Learned estimates of DFT results for real and hypothetical materials:

* BaYAgSeS2 [Cmcm]: ML-r2SCAN+SOC spin splitting of the conduction band 0 meV